Estimated by a model fitted to DFT

1. Fm-3m Rh(110) on P63mc ZnO(10-10): ML-predicted r2SCAN+rVV10 (remark: this method failed a lab check: work of separation) work of separation 1.94 J/m²
2. tetragonal AlInAs2(112) [zincblende (110)] covered by hexagonal tungsten mononitride (10-10): ML-predicted r2SCAN+rVV10 (remark: this method failed a lab check: work of separation) work of separation 0.66 J/m²
3. I-42m Ag2ZnSnS4(103) on F-43m HoNiSb(110): ML-predicted r2SCAN+rVV10 work of separation 1.61 J/m²
4. antimony(0001) deposited on tantalum hemicarbide (01−12): ML-predicted r2SCAN+rVV10 (remark: this method has passed no lab check, and failed one on pairs that react) work of separation 2.27 J/m²
5. orthorhombic magnesium silicon nitride (100) covered by B1 cadmium oxide (100): ML-predicted r2SCAN+rVV10 work of separation 1.94 J/m²
6. rhombohedral NaInS2(10-14) covered by tetragonal K2HgO2(001): ML-predicted r2SCAN+rVV10 work of separation 0.47 J/m²
7. tin(100) deposited on magnesium fluoride (110): ML-predicted r2SCAN+rVV10 (remark: this method failed a lab check: a work of adhesion's change between two substrates) work of separation 0.34 J/m²
8. Nowotny–Juza lithium zinc nitride (100) covered by tetragonal tantalum dioxide (100): ML-predicted r2SCAN+rVV10 (remark: this method failed a lab check: work of separation) work of separation 0.95 J/m²
9. cubic sodium bromide (110) covered by tetragonal zinc tin phosphide (110): ML-predicted r2SCAN+rVV10 work of separation 0.64 J/m²
10. cubic cadmium telluride (110) covered by L12 NbRh3(100): ML-predicted r2SCAN+rVV10 (remark: this method failed a lab check: work of separation) work of separation 2.15 J/m²
11. rhombohedral NaInSe2(10-14) covered by NaCl-type potassium hydride (100): ML-predicted r2SCAN+rVV10 work of separation 0.47 J/m²
12. Fm-3m InTe(100) on I-43m Ca4Al6O13(100): ML-predicted r2SCAN+rVV10 (remark: this method failed a lab check: work of separation) work of separation 0.59 J/m²
13. trigonal Ho2O2Se(0001) covered by anti-K2NiF4-type Ca4P2O(001): ML-predicted r2SCAN+rVV10 work of separation 0.79 J/m²
14. chalcopyrite-type zinc tin antimonide (100) covered by cubic zinc telluride (110): ML-predicted r2SCAN+rVV10 work of separation 0.36 J/m²
15. zircon terbium vanadate (100) covered by rhombohedral NaScO2(0001): ML-predicted r2SCAN+rVV10 work of separation 0.67 J/m²
16. trigonal AgScSe2(10-14) covered by cubic silicon(100): ML-predicted r2SCAN+rVV10 work of separation 1.76 J/m²
17. orthorhombic strontium stannate (001) covered by body-centered cubic tungsten(100): ML-predicted r2SCAN+rVV10 (remark: this method failed a lab check: work of separation) work of separation 3.64 J/m²
18. full-Heusler Co2FeAl(100) covered by orthorhombic YGe3(010): ML-predicted r2SCAN+rVV10 work of separation 4.65 J/m²
19. cubic AuZn(110) covered by cubic ScPd3(100): ML-predicted r2SCAN+rVV10 work of separation 3.01 J/m²
20. zircon-type zirconium silicate (110) covered by cubic YPd3(100): ML-predicted r2SCAN+rVV10 (remark: this method failed a lab check: work of separation) work of separation 1.35 J/m²
21. rhombohedral sodium azide (01-12) covered by orthorhombic molybdenum trioxide (100): ML-predicted r2SCAN+rVV10 work of separation 0.37 J/m²
22. cubic strontium titanate (100) covered by cubic LaRu2(100): ML-predicted r2SCAN+rVV10 (remark: this method failed a lab check: work of separation) work of separation 2.47 J/m²
23. rhombohedral SnSb2Te4(0001) covered by CrB-type tantalum monoboride (010): ML-predicted r2SCAN+rVV10 (remark: this method failed a lab check: work of separation) work of separation 2.88 J/m²
24. cubic LuRh2(100) covered by hcp erbium(0001): ML-predicted r2SCAN+rVV10 work of separation 3.8 J/m²
25. hexagonal holmium(0001) covered by monoclinic Co2Al9(101): ML-predicted r2SCAN+rVV10 work of separation 3.2 J/m²
26. orthorhombic cesium lead bromide (010) covered by face-centered cubic platinum(100): ML-predicted r2SCAN+rVV10 (remark: this method failed a lab check: work of separation) work of separation 1.15 J/m²
27. hexagonal La10Si8O3(10-10) covered by D019 trititanium aluminide (10-10): ML-predicted r2SCAN+rVV10 work of separation 2.82 J/m²
28. cubic titanium cobalt antimonide (110) covered by tetragonal cadmium tin arsenide (100): ML-predicted r2SCAN+rVV10 work of separation 1.69 J/m²
29. hexagonal cadmium sulfide (0001)A covered by hexagonal close-packed osmium(0001): ML-predicted r2SCAN+rVV10 (remark: this method failed a lab check: work of separation) work of separation 2.1 J/m²
30. Pbcn W2C(101) on P63/mmc Sm(0001): ML-predicted r2SCAN+rVV10 work of separation 3.89 J/m²
31. B2 thallium chloride (110) covered by rhombohedral nickel carbide (11-23): ML-predicted r2SCAN+rVV10 (remark: this method failed a lab check: work of separation) work of separation 1.11 J/m²
32. cubic silver hexafluoroantimonate (110) covered by half-Heusler yttrium platinum antimonide (110): ML-predicted r2SCAN+rVV10 work of separation 2.29 J/m²